Estimates, from a fitted model

# ML-estimated elastic constant C44 [gigapascals]; ML-estimated highest optical mode frequency [cm⁻¹]; ML-estimated heat of formation [eV per atom]; ML-estimated bulk modulus [GPa]
EuDy₃ is 21.3 120 -0.02 21.9
LiN is 21.0 1300 -0.33 47.1
Cd₀.₀₅₉₂Zn₀.₆₈₀₈Fe₀.₁₈Mg₀.₀₈Al₁.₉₉O₄ is 138 810 -3.04 210
Ho₀.₀₃Y₀.₉₇H₀.₂O₁.₄ is 70 910 -3.62 137
YTiV is 26.8 250 0.00 73
Ba0.99Ca0.01F2 is 24.6 260 -4.19 57
GdCoAl is 48.4 310 -0.42 80
PrFe₀.₈Ru₀.₂AsO is 51 480 -1.92 98
Nb₀.₈₅Ta₀.₁₅ is 28.4 210 -0.04 170
lanthanum orthoantimonate (LaSbO₄) is 62 750 -2.67 111
ErGe₂Ru₂ is 56 300 -0.66 137
Mn3Ag2Se4 is 14.4 230 -0.58 46.7
Ni₀.₄₅Pd₁.₅₅ is 93 230 -0.04 187
IFe₃ is 16.7 280 -0.05 52
Sm₂CoAl₄Si₂ is 59 400 -0.66 93
Cu2AlNi is 100 310 -0.29 146
selenium(VI) fluoride (SeF₆) is 2.46 840 -1.62 6.9
H9HoNi3 is 48.9 1800 -0.21 100
hexagonal ZnO₀.₉₉₅₆As₀.₀₀₄₄ (No. 186) is 40.7 560 -1.82 141
Na₀.₈₅K₀.₁₅NbO₃ is 46.9 840 -2.72 130
tetragonal YRh₂B₂C (No. 139) is 35.5 1200 -0.61 209
Os₀.₆₅Ru₀.₃₅ is 244 230 -0.03 379
Ag₃S is 21.5 260 -0.05 70
I4/mmm NbAu2Al2C is 57 630 -0.36 170
Fe₂.₉₂₅Ca₀.₀₈₁Mg₀.₀₆₉Al₁.₉Si₃O₁₁.₄Se₀.₆ is 83 990 -2.68 166
Fe₀.₀₁Co₀.₉₉ is 95 270 -0.01 189
TiVGa is 76 310 -0.37 132
Cr₅O₃ is 90 510 -1.34 172
scandium(III) iodide (ScI₃) is 7.1 250 -1.40 13.9
CdICl is 7.4 210 -1.00 20.1
LuAs2Cu2C is 27.2 630 -0.30 97
silver monohydride (AgH) is 23.1 1100 0.19 55